Task: estimate the ML-r²SCAN+rVV10 result for amorphous W$_{0.56}$H$_{0.4}$B$_{0.04}$ (1.763 g/cm3) (remark: a learned potential made the glass).
Answer: mean bond length 2.256 Å